Estimates, from a fitted model

ML-estimated fundamental band gap [electronvolts]:
Na4Zn(GeS3)2 is 3.11
MgSbSe2Br is 1.72
Rb2HfBr2Cl4 (Fm-3m, No. 225) is 4.43
La4YAsS9 is 2.19
Mn2SrB2O6 is 4.10
KCuMgSe3 is 1.07
Sn0.28Mg0.72Se is 1.94
Rb2.5K0.5NaMo2O8 is 4.61
RbInO2 is 3.63
Ag2In1.5Si0.5GeS6 is 2.45
In0.9Pb0.1Tl0.9Se2 is 1.49
SrCoSO (Cmcm, No. 63) is 1.34
Pr3Ti2S8F is 1.09
Sr3Co4B4O13 is 3.28
CsZnBiTe3 (Cmcm, No. 63) is 0.84
TiRhSb is 1.44
CdPd2.85Pt0.15O4 is 0.38
As2Pb4Te6O21 is 3.67
SrEuS2 (Pnma) is 2.03
Na2Cd0.99Ba0.01SnS4 is 2.57
K3BSb2 is 1.70
Ti2As4H2O15 is 3.41
EuZnSnS4 is 2.24
C10H7OSe4 is 1.89
Cs6Na3AlSb4 is 0.94
Mn0.2Cd0.8Cl2 is 4.92
In1.6Ga0.4S3 is 2.41
AgGa0.4In0.6Se2 is 1.47
Ag6AsS5Cl is 1.48
Ba0.0525Li0.5GePb1.6975S4 is 2.07
Hg0.9Cd0.1Te is 0.15
KBa3Eu3Sn6O20 is 3.16